Pt5Ga in Cmmm, orthorhombic by ML-r2SCAN -> bulk over shear modulus 3.91
Sc3Zn2 in R-3m, rhombohedral by ML-r2SCAN -> resistivity times mean free path 17.8 ×10⁻¹⁶ Ω m²
HfTaCoGe in F-43m, cubic, T = 300 K by ML-r2SCAN -> lattice thermal diffusivity 4.5 mm²/s
GdB6PSe3S2 in C2/m, at 300 K by ML-r2SCAN+rVV10 -> lattice thermal conductivity (c) 4.0 W/(m K)
Sr3Th3PaNb3N10 in P4/mmm, tetragonal by ML-r2SCAN -> least unscreened plasma energy over polarisations 1.44 eV
GaVO4 in I4_1/a, tetragonal by ML-r2SCAN -> vibrational free energy (298 K) 54 meV/atom
KGaSeO3 in P-1, triclinic by ML-r2SCAN -> minimum lattice thermal conductivity 0.703 W/(m K)
Sr2AgAu4Sb3 in P-4m2, tetragonal by ML-r2SCAN+rVV10 -> interband ε2 (1.25 eV) 15.4
NiHfO3 in R3c, rhombohedral, U(Hf) by ML-r2SCAN, against HSE06's band edges -> defect's deepest level, from the nearer band edge 2.18 eV
La12ThZn3N4 in P6mm, hexagonal by ML-r2SCAN -> states at Fermi level 0.74 per eV per atom
HfCr2Pd in P4/mmm, tetragonal by ML-r2SCAN -> resistivity times mean free path 16.0 ×10⁻¹⁶ Ω m²
Ag2Ga2TeSe3 in C2, monoclinic, H(i), at the allowed chemical potentials that minimize its formation energy by ML-r2SCAN+rVV10 with HSE06 band edges (remark: further charges may be stable) -> formation energy with Fermi level at valence band top (charge +1) 0.90 eV
TlScF4 in C2, monoclinic by ML-r2SCAN -> electron mass (along c) 1.15 m_e
cerium(001)/tantalum pentoxide (100) interface by ML-r2SCAN+rVV10 (remark: this method failed a lab check) -> work of adhesion (at most twice the metal's surface energy) 1.99 J/m²
Ca4RhO in P2/m by ML-r2SCAN+rVV10 -> absorption of a small sphere in water (700 to 1350 nm) 10.0 μm²/μm³
La3Co7Ga2 in R-3m, rhombohedral by ML-r2SCAN -> states at Fermi level 0.525 per eV per atom
HoHg(100) [Pm-3m] covered by platinum ditelluride (0001) [P-3m1] by ML-r2SCAN+rVV10 -> contact potential 1.20 eV
LiTaS2F2 in P21/c by ML-r2SCAN -> distance to the next valence band 0.050 eV
HfWNiSc5 in I4mm, tetragonal by ML-r2SCAN -> reflectance (450 nm) 49.5 %
SrAgLaS3 in Fm-3m, cubic by ML-r2SCAN -> distance to the next valence band 0.000 eV
Ca2As2O7 in C2/m, monoclinic, V(As) by ML-r2SCAN with HSE06 band edges (remark: further charges may be stable) -> transition level below conduction band (0/-1) 2.79 eV
Y2ScMnGa2Cu2 in Cm, monoclinic by ML-r2SCAN -> interband ε2 (2 eV) 16.8
Ba4Mn2NiRuO11 in Pmm2 by ML-r2SCAN+U -> universal anisotropy index 0.273
Be3Sb2 in Ia-3, (111) surface, from the bulk band edges by ML-r2SCAN -> electron affinity 3.66 eV